Surrogate-model predictions

When a tetragonal CuBSe2(101)/orthorhombic perovskite BaTiO3(010) junction is calculated with estimated r2SCAN+rVV10, the interfacial work of separation is 0.9 J/m^2.

We ran estimated r2SCAN+rVV10 on a hexagonal Co(10-10)/cubic Sc3InN(111) junction and found that its interfacial work of separation is 3.8 J/m^2.

We ran estimated r2SCAN+rVV10 on a hexagonal Be(0001)/tetragonal Ti5Te4(110) junction and found that its interfacial work of separation is 1 J/m^2.

When a tetragonal MoSi2(001)/cubic ScSe(100) junction is calculated with estimated r2SCAN+rVV10, the interfacial work of separation is 1.9 J/m^2.

We ran estimated r2SCAN+rVV10 on Fd-3m LiZn(100) on P63/mmc SrAgP(10-10) (remark: this method failed a lab check: work of separation) and found that its interfacial work of separation is 1.2 J/m^2.

When I-42d AgGaTe2(110) on Fm-3m PbSe(110) is calculated with estimated r2SCAN+rVV10, the interfacial work of separation is 0.7 J/m^2.

When Fm-3m RbF(100) on Cmce Bi2TeO6(010) is calculated with estimated r2SCAN+rVV10, the interfacial work of separation is 0.8 J/m^2.

When a rhombohedral KTbS2(10-14)/cubic SrF2(110) junction is calculated with estimated r2SCAN+rVV10, the interfacial work of separation is 0.7 J/m^2.

When an orthorhombic P2O5(100)/rhombohedral BaTiO3(11-20) junction is calculated with estimated r2SCAN+rVV10, the interfacial work of separation is 0.8 J/m^2.

When the Pt(111)/InTaO4(010) interface is calculated with estimated r2SCAN+rVV10 (remark: this method failed a lab check: a work of adhesion's change between two substrates), the interfacial work of separation is 1.3 J/m^2.

When Pm-3m TmTl(110) on Fd-3m Si(110) is calculated with estimated r2SCAN+rVV10 (remark: this method failed a lab check: work of separation), the interfacial work of separation is 2.5 J/m^2.

We ran estimated r2SCAN+rVV10 on Pm-3m Ti3InN(100) on I-42d AgGaS2(101) (remark: this method failed a lab check: work of separation) and found that its interfacial work of separation is 2.4 J/m^2.